Estimates for ideal, clean interfaces

When P63/mmc Zn(10-10) on Fm-3m Li2Te(110) is calculated with ML-estimated r2SCAN+rVV10 (remark: this method failed a lab check: work of separation), the work of interfacial separation is 0.52 J/m². When TiAlN2 (001) [P4/mmm] [rock salt (100)] covered by TaN (100) [Fm-3m] is calculated with ML-estimated r2SCAN+rVV10, the work of interfacial separation is 1.78 J/m². We ran ML-estimated r2SCAN+rVV10 on Nb3Si2 (110) [P4/mbm] covered by RhTe (10-10) [P63/mmc] and found that its work of interfacial separation is 2.9 J/m². When R-3 Ba2BiSbO6(10-11) on Pnnm OsP2(010) is calculated with ML-estimated r2SCAN+rVV10, the work of interfacial separation is 0.62 J/m². We ran ML-estimated r2SCAN+rVV10 on the interface between Na (110) and molybdenum disilicide-structured MoSi2 (001) (remark: this method has passed no lab check, and failed one on pairs that react) and found that its work of separation (WoS) is 1.45 J/m². We ran ML-estimated r2SCAN+rVV10 on ZnS (0001)B [P63mc] covered by Nb3Au (111) [Pm-3n] (remark: this method failed a lab check: work of separation) and found that its work of interfacial separation is 2.53 J/m². We ran ML-estimated r2SCAN+rVV10 on Ir (111) [Fm-3m] covered by YB2 (10-11) [P6/mmm] and found that its work of interfacial separation is 4.12 J/m². When P4/mmm TiAl(110) on Pm-3m CsCl(100) is calculated with ML-estimated r2SCAN+rVV10 (remark: this method failed a lab check: work of separation), the work of interfacial separation is 0.59 J/m². When Cmcm YGe(111) on Pm-3m PrMg(111) is calculated with ML-estimated r2SCAN+rVV10, the work of interfacial separation is 1.74 J/m². When Pm-3n Nb3Au(100) on Fm-3m CaO(100) is calculated with ML-estimated r2SCAN+rVV10 (remark: this method failed a lab check: work of separation), the work of interfacial separation is 1.46 J/m². When P4/mmm TiAl(110) on Pm-3m Ti3AlC(100) is calculated with ML-estimated r2SCAN+rVV10, the work of interfacial separation is 4.6 J/m². We ran ML-estimated r2SCAN+rVV10 on TlCl (100) [Pm-3m] covered by Ir (100) [Fm-3m] (remark: this method failed a lab check: work of separation) and found that its work of interfacial separation is 0.92 J/m². We ran ML-estimated r2SCAN+rVV10 on RuAl (111) [Pm-3m] covered by Ag (110) [Fm-3m] and found that its work of interfacial separation is 2.86 J/m². When LaCuOS (001) [P4/nmm] covered by ThCu2P2 (0001) [P-3m1] is calculated with ML-estimated r2SCAN+rVV10, the work of interfacial separation is 1.39 J/m². When WSe2 (0001) [P63/mmc] covered by Co2B (101) [I4/mcm] is calculated with ML-estimated r2SCAN+rVV10 (remark: this method failed a lab check: work of separation), the work of interfacial separation is 0.83 J/m². We ran ML-estimated r2SCAN+rVV10 on TaO2 (100) [P42/mnm] covered by ThRh3 (111) [Pm-3m] and found that its work of interfacial separation is 2.4 J/m².